Surrogate-model predictions

HfH<sub>2</sub>(112)/PbZrO<sub>3</sub>(100) interface / estimated r2SCAN+rVV10 (remark: this method failed a lab check: work of separation) / interfacial work of separation 1.25 J m-2
Au(110)/RuP<sub>2</sub>(010) interface / estimated r2SCAN+rVV10 (remark: this method failed a lab check: work of separation) / interfacial work of separation 2.15 J m-2
Amm2 KNbO3(010) on F-43m SiGe(110) / estimated r2SCAN+rVV10 / interfacial work of separation 1.56 J m-2
Ni(111)/SrGa<sub>4</sub>(112) interface / estimated r2SCAN+rVV10 / interfacial work of separation 2.84 J m-2
MgGeP<sub>2</sub>(001)/Bi<sub>2</sub>OS<sub>2</sub>(001) interface / estimated r2SCAN+rVV10 / interfacial work of separation 0.59 J m-2
Nd(0001)/NbGa<sub>3</sub>(112) interface / estimated r2SCAN+rVV10 / interfacial work of separation 2.68 J m-2
Fm-3m NiSi2(110) on Cmc21 Bi2SiO5(100) / estimated r2SCAN+rVV10 (remark: this method failed a lab check: work of separation) / interfacial work of separation 1.6 J m-2
Al3Sc(111) on OsO2(110) (rutile structure) / estimated r2SCAN+rVV10 (remark: this method has passed no lab check, and failed one on pairs that react) / interfacial work of separation 3.47 J m-2
RhTe(10-10)/BaZrO<sub>3</sub>(100) interface / estimated r2SCAN+rVV10 (remark: this method failed a lab check: work of separation) / interfacial work of separation 0.44 J m-2
YbHg(111)/Ti<sub>8</sub>C<sub>5</sub>(01-12) interface / estimated r2SCAN+rVV10 / interfacial work of separation 2.02 J m-2
Fm-3m Ir(100) on P63/mmc Ru(0001) / estimated r2SCAN+rVV10 / interfacial work of separation 5.82 J m-2
Ac(111)/FeCo(110) interface / estimated r2SCAN+rVV10 / interfacial work of separation 2.9 J m-2
SrMg(100)/CsICl<sub>2</sub>(12-32) interface / estimated r2SCAN+rVV10 (remark: this method failed a lab check: work of separation) / interfacial work of separation 2.75 J m-2
LiPd(10-10)/Li<sub>2</sub>CeP<sub>2</sub>(0001) interface / estimated r2SCAN+rVV10 (remark: this method failed a lab check: work of separation) / interfacial work of separation 1.63 J m-2
Ni(111)–HfC(001) interface / estimated r2SCAN+rVV10 (remark: this method has passed no lab check, and failed one on pairs that react) / interfacial work of separation 3.12 J m-2
F-43m ScPtSb(110) on Pnma GdGaO3(001) / estimated r2SCAN+rVV10 / interfacial work of separation 1.57 J m-2
GaP(110)/Ba<sub>3</sub>P<sub>2</sub>O<sub>8</sub>(0001) interface / estimated r2SCAN+rVV10 / interfacial work of separation 0.33 J m-2
Ni<sub>2</sub>Si(100)/ThTe(110) interface / estimated r2SCAN+rVV10 / interfacial work of separation 2.95 J m-2
Co<sub>2</sub>Al<sub>9</sub>(001)/InGaSb<sub>2</sub>(001) [zincblende (100)] interface / estimated r2SCAN+rVV10 (remark: this method failed a lab check: work of separation) / interfacial work of separation 1.76 J m-2
Pm-3n Cr3Si(110) on Pnma Ni2Si(001) / estimated r2SCAN+rVV10 / interfacial work of separation 5.63 J m-2
Fe(110)–CoSi(001) interface / estimated r2SCAN+rVV10 (remark: this method has passed no lab check, and failed one on pairs that react) / interfacial work of separation 3.75 J m-2
Sn(100)–PdCoO<sub>2</sub>(01−11) interface / estimated r2SCAN+rVV10 (remark: this method has passed no lab check, and failed one on pairs that react) / interfacial work of separation 1.99 J m-2
Ti<sub>2</sub>C(111)/Tm(0001) interface / estimated r2SCAN+rVV10 / interfacial work of separation 3.63 J m-2
ThN(100)/PdSi(011) interface / estimated r2SCAN+rVV10 / interfacial work of separation 2.5 J m-2
ZnAl<sub>2</sub>S<sub>4</sub>(100)/SiO<sub>2</sub>(001) (I-42d) interface / estimated r2SCAN+rVV10 / interfacial work of separation 2.32 J m-2
Gd<sub>2</sub>BiO<sub>2</sub>(103)/Mn<sub>2</sub>Au(001) interface / estimated r2SCAN+rVV10 / interfacial work of separation 2.16 J m-2
ZrGe<sub>2</sub>(021)/TiAl(001) interface / estimated r2SCAN+rVV10 / interfacial work of separation 3.64 J m-2
Zr<sub>3</sub>GeO<sub>8</sub>(101)/AgAlTe<sub>2</sub>(101) interface / estimated r2SCAN+rVV10 / interfacial work of separation 0.97 J m-2
SrCaSi(100)/SiO<sub>2</sub>(101) (I-42d) interface / estimated r2SCAN+rVV10 / interfacial work of separation 2.23 J m-2
V(110)/Ti<sub>2</sub>GaC(0001) interface / estimated r2SCAN+rVV10 / interfacial work of separation 4.5 J m-2
hexagonal CdS(11-20)/Y<sub>2</sub>Ti<sub>2</sub>O<sub>7</sub>(110) interface / estimated r2SCAN+rVV10 / interfacial work of separation 0.42 J m-2
TaS<sub>3</sub>(10-1)/LaSn<sub>3</sub>(110) interface / estimated r2SCAN+rVV10 / interfacial work of separation 0.91 J m-2